Machine-learning estimates, not calculations

## GdScO$_{3}$(100) [Pnma] on LaScO$_{3}$(100) [Pnma]
ML-predicted r2SCAN+rVV10 results
work of separation per unit area: 2.9 J/m^2

## Ru(0001) [P6$_{3}$/mmc] on Cr$_{2}$AlC(0001) [P6$_{3}$/mmc]
ML-predicted r2SCAN+rVV10 results
work of separation per unit area: 5.97 J/m^2

## PtIn$_{2}$(111) [Fm$\bar{3}$m] on Te$_{2}$O$_{5}$(100) [P2$_{1}$]
ML-predicted r2SCAN+rVV10 results
remark: this method failed a lab check: work of separation
work of separation per unit area: 1.91 J/m^2

## NaMgF$_{3}$(101) [Pnma] on Bi$_{2}$GeO$_{5}$(100) [Cmc2$_{1}$]
ML-predicted r2SCAN+rVV10 results
work of separation per unit area: 1.11 J/m^2

## Nb$_{5}$N$_{6}$(10$\bar{1}$2) [P6$_{3}$/mcm] on TaN(11$\bar{2}$0) [P$\bar{6}$m2]
ML-predicted r2SCAN+rVV10 results
work of separation per unit area: 2.86 J/m^2

## Mg(10$\bar{1}$0) [P6$_{3}$/mmc] on NbN(10$\bar{1}$0) [P$\bar{6}$m2]
ML-predicted r2SCAN+rVV10 results
work of separation per unit area: 1.71 J/m^2

## Na(110) on Hf-ended SrHfO3(101) (orthorhombic perovskite structure)
ML-predicted r2SCAN+rVV10 results
remark: this method failed a lab check: a work of adhesion's change between two substrates
interface separation energy: 0.8 J/m^2

## TiGa$_{3}$(001) [I4/mmm] on Ba$_{2}$ZrS$_{4}$(001) [I4/mmm]
ML-predicted r2SCAN+rVV10 results
remark: this method failed a lab check: work of separation
work of separation per unit area: 1.05 J/m^2

## NiSb(0001) [P6$_{3}$/mmc] on Mg$_{4}$Nb$_{2}$O$_{9}$(0001) [P$\bar{3}$c1]
ML-predicted r2SCAN+rVV10 results
remark: this method failed a lab check: work of separation
work of separation per unit area: 1.09 J/m^2

## RuAl(111) [Pm$\bar{3}$m] on La(111) [Fm$\bar{3}$m]
ML-predicted r2SCAN+rVV10 results
work of separation per unit area: 4.36 J/m^2

## NaLuS$_{2}$(10$\bar{1}$4) [R$\bar{3}$m] on ZnF$_{2}$(100) [P4$_{2}$/mnm]
ML-predicted r2SCAN+rVV10 results
work of separation per unit area: 0.77 J/m^2

## MoP(10$\bar{1}$0) [P$\bar{6}$m2] on CaMg$_{2}$N$_{2}$(0001) [P$\bar{3}$m1]
ML-predicted r2SCAN+rVV10 results
remark: this method failed a lab check: work of separation
work of separation per unit area: 1.24 J/m^2